Approximate values from a learned model for real and hypothetical materials (not first-principles results)

Task: estimate the ML-r²SCAN with HSE06 band edges result for Er₅Si₃ in contact with Si (111) (remark: this method failed a lab check; 4f levels left out).
Answer: hole barrier 0.83 eV

Task: estimate the ML-r²SCAN+rVV10 shifted to the HSE06 gap result for I₆P₂RhSr₇ (C2/m, no. 12).
Answer: onset of direct absorption at 10 per μm 1.51 eV

Q: What does ML-DFT-r2SCAN give for O₆Sb₂TcZn (P1, no. 1)?
A: The density is 6.21 g/cm³.

Q: What does ML-DD-RSH-CAM give for the point defect La(Ba) in AgBaScSe₃ (P2₁/m, no. 11) (remark: further charges may be stable)?
A: The transition level below conduction band (+1/0) is 0.04 eV.

Task: estimate the ML-DFT-HSE06 result for the (010) surface of BaMoO4 (P2/c) (from the bulk band edges).
Answer: electron affinity 3.05 eV

Task: estimate the ML-DFT-r2SCAN result for In₃Ir₄Zn (P4/mmm, no. 123).
Answer: interband ε2 (5 eV) 7.62

Q: What does ML-r²SCAN+rVV10 give for AsNpS (P2₁/m, no. 11)?
A: The resistivity times mean free path is 127 ×10⁻¹⁶ Ω m².

Q: What does ML-DFT-r2SCAN give for AlFePRh (F4̄3m, no. 216)?
A: The spin polarisation at Fermi level is 1 %.

Q: What does ML-r²SCAN+rVV10 give for AgNdO₃Sr (P1̄, no. 2)?
A: The Poisson ratio is 0.351.

Q: What does ML-DFT-r2SCAN give for perovskite O₃RhTb?
A: The highest phonon frequency is 650 cm-1.

Task: estimate the ML-r²SCAN+U+rVV10 shifted to the HSE06 gap result for SiNF3 (C2/m).
Answer: refractive index at long wavelengths 1.378

Task: estimate the ML-r²SCAN shifted to the HSE06 gap result for CaO₇P₂Pd (Imma, no. 74).
Answer: birefringence at 589 nm 0.119